A fitted model's guesses

ML-r2SCAN with HSE06 band edges run on orthorhombic Sc2SeS2 (space group Immm, No. 71), arsenic at the selenium position (remark: further charges may be stable) finished: acceptor ionization energy (-/0) = 0.83 eV
ML-DD-RSH-CAM run on monoclinic NbInO4 (space group P2/c, No. 13), molybdenum at the niobium position (remark: further charges may be stable) finished: acceptor ionization energy (-/0) = 4.52 eV
ML-r2SCAN with HSE06 band edges run on Al2Te3 (space group Cc), Te on Al's site (remark: further charges may be stable) finished: acceptor ionization energy (-/0) = 0.66 eV
ML-DD-RSH-CAM run on rhombohedral YLiSe2 (space group R-3m, No. 166), zinc at the lithium position (remark: further charges may be stable) finished: acceptor ionization energy (-/0) = 2.75 eV
ML-r2SCAN with HSE06 band edges run on rhombohedral Sc2BaSi3Te10 (space group R-3m, No. 166), zinc at the scandium position (remark: further charges may be stable) finished: acceptor ionization energy (-/0) = 0.25 eV
ML-hybrid DFT (HSE06) run on SrAu2Te2 (space group I41/amd), P on Te's site (remark: further charges may be stable) finished: acceptor ionization energy (-/0) = 0.48 eV
ML-hybrid DFT (HSE06) run on orthorhombic HfTl2O3 (space group Cmc21, No. 36), interstitial oxygen (remark: further charges may be stable) finished: acceptor ionization energy (-/0) = 1.28 eV
ML-DD-RSH-CAM run on orthorhombic Ga2LiSe2S (space group Pmm2, No. 25), calcium at the gallium position (remark: further charges may be stable) finished: acceptor ionization energy (-/0) = 0.95 eV
ML-hybrid DFT (HSE06) run on cubic SnSrF6 (space group Fm-3m, No. 225), interstitial fluorine (remark: further charges may be stable) finished: acceptor ionization energy (-/0) = 2.66 eV
ML-r2SCAN with HSE06 band edges run on tetragonal La4Si2O7Se3 (space group I41/amd, No. 141), yttrium at the lanthanum position (remark: further charges may be stable) finished: acceptor ionization energy (-/0) = 2.87 eV
ML-hybrid DFT (HSE06) run on monoclinic HfCu2Te2Se (space group C2/m, No. 12), tin at the hafnium position (remark: further charges may be stable) finished: acceptor ionization energy (-/0) = 0.62 eV
ML-hybrid DFT (HSE06) run on trigonal Pt2TlSe3 (space group P-3m1, No. 164), nitrogen at the selenium position (remark: further charges may be stable) finished: acceptor ionization energy (-/0) = 0.63 eV